Approximate values: calculated results with some random noise added.

For Li (interstitial) at the boundary between the Si0.75Ge0.25 layer and the underlying Si(110) (1.19×10¹⁴ atoms/cm²) (remark: the alloy is an ordered stand-in), the approximate DFT (r2SCAN) interfacial segregation energy (Si bulk reference) is about -0.07 eV.
If you need the interface segregation energy with respect to a bulk-like site in GaN for In in place of Al or Ga at the interface of AlN on GaN(0001) (2.85×10¹⁴ per cm²), approximate hybrid DFT (HSE06) gives -0.14 eV.
The interface segregation energy with respect to a bulk-like site in In0.25Ga0.75N that approximate DFT (r2SCAN) assigns to the S-on-N substitutional defect at the interface of In0.25Ga0.75N on (0001)-oriented GaN (0.95×10¹⁴ atoms/cm²) is about -0.2 eV.
The predicted interfacial segregation energy (Si bulk reference) for Si0.75Ge0.25 on (110) Si with B substitution for either Ge or Si at the interface (1.19×10¹⁴ atoms/cm²) (remark: the alloy is an ordered stand-in), using approximate hybrid DFT (HSE06), is about -0.12 eV.
The table lists the approximate DFT (r2SCAN) interface segregation energy with respect to a bulk-like site in In0.5Al0.5As for Mn in place of Al, Ga or In at the interface of In0.5Al0.5As on In0.5Ga0.5As(001) (1.44×10¹⁴ per cm²) as -0.18 eV.
If you need the interfacial segregation energy (Si bulk reference) for Si0.75Ge0.25 on (110) Si with Zn substitution for either Ge or Si at the interface (1.19×10¹⁴ atoms/cm²) (remark: the alloy is an ordered stand-in), approximate hybrid DFT (HSE06) gives -0.3 eV.
The value we adopt for the approximate DFT (r2SCAN) interfacial segregation energy (Si bulk reference) of an interfacial P_Ge or P_Si defect in the Ge/Si(110) heterostructure (0.8×10¹⁴ atoms/cm²) is about 0.12 eV.
Evaluating the interface segregation energy with respect to a bulk-like site in AlN for the copper interstitial at the interface between AlN and the GaN(0001) substrate (2.85×10¹⁴ atoms/cm²) with approximate hybrid DFT (HSE06) gives -0.57 eV.
The table lists the approximate DFT (r2SCAN) interfacial segregation energy (Si bulk reference) for Na as an interstitial at the interface of Si0.5Ge0.5 on Si(111) (1.95×10¹⁴ per cm²) (remark: the alloy is an ordered stand-in) as about -0.19 eV.
If approximate DFT (r2SCAN) is used for substitutional Zn on the Ga or In site at the In0.25Ga0.75As/GaAs(001) heterointerface (0.78×10¹⁴ atoms/cm²), the resulting interface segregation energy with respect to a bulk-like site in In0.25Ga0.75As is about 0.1 eV.
Question: For Cl (interstitial) at the boundary between the Si0.5Ge0.5 layer and the underlying Si(110) (0.6×10¹⁴ atoms/cm²) (remark: the alloy is an ordered stand-in), what is the interface segregation energy with respect to a bulk-like site in Si0.5Ge0.5 in approximate DFT (r2SCAN)? Answer: about 0.05 eV.
For substitutional Te on the As or P site at the In0.5Ga0.5P/GaAs(001) heterointerface (1.56×10¹⁴ atoms/cm²), the interface segregation energy with respect to a bulk-like site in GaAs expected from approximate DFT (r2SCAN) is 0.02 eV.
In approximate hybrid DFT (HSE06), the interfacial segregation energy (Si bulk reference) associated with Na (interstitial) at the boundary between the GaP layer and the underlying Si(001) (1.69×10¹⁴ atoms/cm²) is about 0.0 eV.
For the N-on-As substitutional defect at the interface of AlAs on (001)-oriented GaAs (0.78×10¹⁴ atoms/cm²), approximate DFT (r2SCAN) gives the interface segregation energy with respect to a bulk-like site in AlAs as 0.0 eV.
Entry for substitutional Cd on the Al or Ga site at the AlN/GaN(0001) heterointerface (2.85×10¹⁴ atoms/cm²): approximate DFT (r2SCAN) interface segregation energy with respect to a bulk-like site in GaN = about -0.07 eV.
For the interface segregation energy with respect to a bulk-like site in Al0.25Ga0.75As of substitutional Mn on the Al or Ga site at the Al0.25Ga0.75As/GaAs(001) heterointerface (1.56×10¹⁴ atoms/cm²), approximate DFT (r2SCAN) yields 0.02 eV.
